Values estimated by a neural network for real and hypothetical materials (not first-principles results)

* CH5FO4PLa (space group P2_12_12_1, no. 19): ML-r2SCAN+rVV10 estimated E_g^dir 5.89 eV
* C8H5CrNO3 (space group P2_1/c, no. 14): ML-hybrid DFT (HSE06) estimated E_g^dir 3.65 eV
* Li2PbS2O8 (space group R-3m, no. 166): ML-GW (G₀W₀@r2SCAN) estimated E_g^dir 7.66 eV
* RbLiO (space group Cmce, no. 64): ML-r2SCAN+rVV10 estimated E_g^dir 3.05 eV
* LuCuCdZnTe4 (space group C2/c, no. 15): ML-hybrid DFT (HSE06) estimated E_g^dir 1.66 eV
* SrMg2Si4NiO12 (space group P422, no. 89): ML-DFT (r2SCAN) estimated E_g^dir 3.46 eV
* Ba3CO7 (space group P1, no. 1): ML-DFT (r2SCAN) estimated E_g^dir 3.70 eV
* Cs2HgO2 (space group I4/mmm, no. 139): ML-hybrid DFT (HSE06) estimated E_g^dir 3.67 eV